Output of a DFT surrogate (not calculations)

a-Zn0.4Zr0.29In0.19W0.12O1.625; ML-r²SCAN with HSE06's shift (remark: a learned potential made the glass; this method failed a lab check); refractive index (633 nm) 2.09
a-La0.76Si0.15Hf0.09O1.62; ML-r²SCAN with HSE06's shift (remark: a learned potential made the glass; this method failed a lab check); refractive index (633 nm) 2.01
amorphous Ge96Zn4 oxide; ML-r²SCAN with HSE06's shift (remark: a learned potential made the glass; this method failed a lab check); refractive index (633 nm) 1.65
amorphous Ta95Ga5 oxide; ML-r²SCAN with HSE06's shift (remark: a learned potential made the glass; this method failed a lab check); refractive index (633 nm) 2.09
a-Si0.78B0.13Sr0.09O1.85; ML-r²SCAN with HSE06's shift (remark: a learned potential made the glass; this method failed a lab check); refractive index (633 nm) 1.49
a-Mg0.75Hf0.25O1.25; ML-r²SCAN with HSE06's shift (remark: a learned potential made the glass; this method failed a lab check); refractive index (633 nm) 1.82
amorphous 69.5Al₂O₃-16.9SiO₂-13.6CaO (mol%); ML-r²SCAN with HSE06's shift (remark: a learned potential made the glass; this method failed a lab check); refractive index (633 nm) 1.66
amorphous Nb57Ta23Te11Zn9 oxide; ML-r²SCAN with HSE06's shift (remark: a learned potential made the glass; this method failed a lab check); refractive index (633 nm) 2.13
a-Sn0.41In0.28Al0.2Ga0.11O1.705; ML-r²SCAN with HSE06's shift (remark: a learned potential made the glass; this method failed a lab check); refractive index (633 nm) 1.99
a-W0.79Sc0.12Zr0.09O2.73; ML-r²SCAN with HSE06's shift (remark: a learned potential made the glass; this method failed a lab check); refractive index (633 nm) 1.91
a-Al0.63Ti0.22Si0.1Zn0.05O1.635; ML-r²SCAN with HSE06's shift (remark: a learned potential made the glass; this method failed a lab check); refractive index (633 nm) 1.84
amorphous La42Mg40Al18 oxide; ML-r²SCAN with HSE06's shift (remark: a learned potential made the glass; this method failed a lab check); refractive index (633 nm) 1.90
a-Ta0.46Si0.3Al0.24O2.11; ML-r²SCAN with HSE06's shift (remark: a learned potential made the glass; this method failed a lab check); refractive index (633 nm) 1.79
a-Bi0.78Pb0.22O1.39; ML-r²SCAN with HSE06's shift (remark: a learned potential made the glass; this method failed a lab check); refractive index (633 nm) 2.35
amorphous Ni47Nb43Zr10 oxide; ML-r²SCAN with HSE06's shift (remark: a learned potential made the glass; this method failed a lab check); refractive index (633 nm) 2.14
amorphous zirconium silicon titanium oxynitride (Si/(Zr+Si+Ti) = 0.28, Ti/(Zr+Si+Ti) = 0.23, N/(N+O) = 0.18); ML-r²SCAN with HSE06's shift (remark: a learned potential made the glass; this method failed a lab check); refractive index (633 nm) 2.18
amorphous hafnium aluminum titanium oxynitride (Al/(Hf+Al+Ti) = 0.42, Ti/(Hf+Al+Ti) = 0.14, N/(N+O) = 0.45); ML-r²SCAN with HSE06's shift (remark: a learned potential made the glass; this method failed a lab check); refractive index (633 nm) 2.29
amorphous La64Ga19Hf17 oxide; ML-r²SCAN with HSE06's shift (remark: a learned potential made the glass; this method failed a lab check); refractive index (633 nm) 2.04
a-Te0.66Ta0.25Si0.09O2.125; ML-r²SCAN with HSE06's shift (remark: a learned potential made the glass; this method failed a lab check); refractive index (633 nm) 2.10
a-Ga0.03Si0.91N0.06 (2.320 g/cm3); ML-r²SCAN with HSE06's shift (remark: a learned potential made the glass; this method failed a lab check); refractive index (633 nm) 4.1
amorphous Sb42Si38Ga20 oxide; ML-r²SCAN with HSE06's shift (remark: a learned potential made the glass; this method failed a lab check); refractive index (633 nm) 1.78
amorphous silicon sodium oxynitride (Na/(Si+Na) = 0.14, N/(N+O) = 0.06); ML-r²SCAN with HSE06's shift (remark: a learned potential made the glass; this method failed a lab check); refractive index (633 nm) 1.51
amorphous aluminum zirconium strontium oxynitride (Zr/(Al+Zr+Sr) = 0.12, Sr/(Al+Zr+Sr) = 0.04, N/(N+O) = 0.16); ML-r²SCAN with HSE06's shift (remark: a learned potential made the glass; this method failed a lab check); refractive index (633 nm) 1.83
a-Al0.59Si0.22B0.19O1.61; ML-r²SCAN with HSE06's shift (remark: a learned potential made the glass; this method failed a lab check); refractive index (633 nm) 1.59
a-W0.05C0.95 (3.399 g/cm3); ML-r²SCAN with HSE06's shift (remark: a learned potential made the glass; this method failed a lab check); refractive index (633 nm) 2.7
a-Nb0.52Sr0.48O1.78; ML-r²SCAN with HSE06's shift (remark: a learned potential made the glass; this method failed a lab check); refractive index (633 nm) 1.93
a-Si0.85Al0.09Zr0.06O1.96; ML-r²SCAN with HSE06's shift (remark: a learned potential made the glass; this method failed a lab check); refractive index (633 nm) 1.50
a-Si-C-H (36 at.% C and 13 at.% H, balance Si, 2.362 g/cm3); ML-r²SCAN with HSE06's shift (remark: a learned potential made the glass; this method failed a lab check); refractive index (633 nm) 2.9
amorphous Al37Hf34S29 oxynitride with 50% N; ML-r²SCAN with HSE06's shift (remark: a learned potential made the glass; this method failed a lab check); refractive index (633 nm) 2.15
amorphous barium silicon yttrium oxynitride (Si/(Ba+Si+Y) = 0.27, Y/(Ba+Si+Y) = 0.2, N/(N+O) = 0.31); ML-r²SCAN with HSE06's shift (remark: a learned potential made the glass; this method failed a lab check); refractive index (633 nm) 2.03
amorphous Sn90Mg10 oxide; ML-r²SCAN with HSE06's shift (remark: a learned potential made the glass; this method failed a lab check); refractive index (633 nm) 2.06
amorphous C46Li18Si36 at 2.628 g/cm³; ML-r²SCAN with HSE06's shift (remark: a learned potential made the glass; this method failed a lab check); refractive index (633 nm) 2.7